Task: estimate the ML-DFT (r2SCAN) result for Li3Zn4NbS8 (lithium zinc niobium sulfide) (P2) (for T = 300 K).
Answer: c-axis phonon thermal conductivity k_ph 4.9 W m⁻¹ K⁻¹

Task: estimate the ML-r2SCAN+rVV10 result for O2Po (C2) (at 300 K).
Answer: c-axis phonon thermal conductivity k_ph 2.11 W m⁻¹ K⁻¹

Q: What does ML-r2SCAN+rVV10 give for CuSbS3 (Cc) (at 300 K)?
A: The c-axis phonon thermal conductivity k_ph is 1.74 W m⁻¹ K⁻¹.

Task: estimate the ML-DFT (r2SCAN) result for CoGaP2 (cobalt gallium phosphide) (I-42d) (for T = 300 K).
Answer: c-axis phonon thermal conductivity k_ph 53 W m⁻¹ K⁻¹

Task: estimate the ML-DFT (r2SCAN) result for Sr2AgScO6 (strontium silver scandium oxide) (P2_1/c) (for T = 300 K).
Answer: c-axis phonon thermal conductivity k_ph 3.50 W m⁻¹ K⁻¹

Task: estimate the ML-r2SCAN+U result for SrBiScTiO6 (R3) (for T = 300 K).
Answer: c-axis phonon thermal conductivity k_ph 2.26 W m⁻¹ K⁻¹

Task: estimate the ML-DFT (r2SCAN) result for BiAsTeSeS (R3m) (at 300 K).
Answer: c-axis phonon thermal conductivity k_ph 0.56 W m⁻¹ K⁻¹

Q: What does ML-DFT (r2SCAN) give for BaUTeWO9 (P3) (for T = 300 K)?
A: The c-axis phonon thermal conductivity k_ph is 0.96 W m⁻¹ K⁻¹.

Q: What does ML-DFT (r2SCAN) give for Lu2ScAg3Se3S3 (Pccm) (for T = 300 K)?
A: The c-axis phonon thermal conductivity k_ph is 0.65 W m⁻¹ K⁻¹.

Q: What does ML-r2SCAN+rVV10 give for Al5CoTe10Se3 (C2/m) (for T = 300 K)?
A: The c-axis phonon thermal conductivity k_ph is 0.88 W m⁻¹ K⁻¹.

Q: What does ML-DFT (r2SCAN) give for Al2UO6 (aluminum uranium oxide) (P-31m) (for T = 300 K)?
A: The c-axis phonon thermal conductivity k_ph is 16.1 W m⁻¹ K⁻¹.

Task: estimate the ML-DFT (r2SCAN) result for LaGaSb2Se2S4 (Cmc2_1) (for T = 300 K).
Answer: c-axis phonon thermal conductivity k_ph 0.70 W m⁻¹ K⁻¹

Task: estimate the ML-r2SCAN+U result for Sc4Al2VMoO12 (R3) (at 300 K).
Answer: c-axis phonon thermal conductivity k_ph 11.9 W m⁻¹ K⁻¹

Q: What does ML-DFT (r2SCAN) give for Ag2MgSiSe2S2 (C2) (for T = 300 K)?
A: The c-axis phonon thermal conductivity k_ph is 0.55 W m⁻¹ K⁻¹.

Task: estimate the ML-DFT (r2SCAN) result for Ce3HgAlS7 (cerium mercury aluminum sulfide) (P6_3) (for T = 300 K).
Answer: c-axis phonon thermal conductivity k_ph 1.37 W m⁻¹ K⁻¹

Task: estimate the ML-DFT (r2SCAN) result for La3AgO6 (lanthanum silver oxide) (P2/m) (for T = 300 K).
Answer: c-axis phonon thermal conductivity k_ph 3.8 W m⁻¹ K⁻¹

Task: estimate the ML-r2SCAN+rVV10 result for C6H4Ag2N2O5 (P21/c) (at 300 K).
Answer: c-axis phonon thermal conductivity k_ph 1.16 W m⁻¹ K⁻¹

Q: What does ML-DFT (r2SCAN) give for Be2Si4B15C5 (C2/m) (at 300 K)?
A: The c-axis phonon thermal conductivity k_ph is 51 W m⁻¹ K⁻¹.

Task: estimate the ML-DFT (r2SCAN) result for TeS4O14 (P2_1/c) (for T = 300 K).
Answer: c-axis phonon thermal conductivity k_ph 0.90 W m⁻¹ K⁻¹

Q: What does ML-r2SCAN+rVV10 give for LaAgSnTe3 (P21/m) (at 300 K)?
A: The c-axis phonon thermal conductivity k_ph is 0.68 W m⁻¹ K⁻¹.

Q: What does ML-r2SCAN+rVV10 give for Sm5Te2Se3F5 (P-4) (for T = 300 K)?
A: The c-axis phonon thermal conductivity k_ph is 1.88 W m⁻¹ K⁻¹.

Task: estimate the ML-r2SCAN+rVV10 result for K28NbCd14Sn8IrPb7 (P2_1/c) (for T = 300 K).
Answer: c-axis phonon thermal conductivity k_ph 0.48 W m⁻¹ K⁻¹

Q: What does ML-r2SCAN+rVV10 give for Zn4Ga2Si3Ge3As12 (P-1) (for T = 300 K)?
A: The c-axis phonon thermal conductivity k_ph is 11.6 W m⁻¹ K⁻¹.

Task: estimate the ML-r2SCAN+U result for Rb6CuMo3F18 (Cmm2) (at 300 K).
Answer: c-axis phonon thermal conductivity k_ph 0.59 W m⁻¹ K⁻¹

Task: estimate the ML-r2SCAN+U result for BaFeRhO6 (barium iron rhodium oxide) (P312) (for T = 300 K).
Answer: c-axis phonon thermal conductivity k_ph 3.24 W m⁻¹ K⁻¹

Q: What does ML-DFT (r2SCAN) give for Sc2LaRuO6 (C2/m) (at 300 K)?
A: The c-axis phonon thermal conductivity k_ph is 6.7 W m⁻¹ K⁻¹.

Q: What does ML-DFT (r2SCAN) give for Sc2MgGeO6 (R-3) (for T = 300 K)?
A: The c-axis phonon thermal conductivity k_ph is 8.0 W m⁻¹ K⁻¹.

Task: estimate the ML-r2SCAN+rVV10 result for Hg2SiF5 (Cm) (for T = 300 K).
Answer: c-axis phonon thermal conductivity k_ph 1.28 W m⁻¹ K⁻¹

Q: What does ML-r2SCAN+rVV10 give for Sr8Te7W2Se2S3 (P-1) (at 300 K)?
A: The c-axis phonon thermal conductivity k_ph is 1.43 W m⁻¹ K⁻¹.

Q: What does ML-DFT (r2SCAN) give for CuCaNbO4 (copper calcium niobium oxide) (P4/mmm) (for T = 300 K)?
A: The c-axis phonon thermal conductivity k_ph is 1.54 W m⁻¹ K⁻¹.

Q: What does ML-DFT (r2SCAN) give for Bi2MgTiO6 (bismuth magnesium titanium oxide) (R-3) (for T = 300 K)?
A: The c-axis phonon thermal conductivity k_ph is 2.03 W m⁻¹ K⁻¹.

Q: What does ML-DFT (r2SCAN) give for Ca3SmAuS6 (C2/c) (at 300 K)?
A: The c-axis phonon thermal conductivity k_ph is 1.47 W m⁻¹ K⁻¹.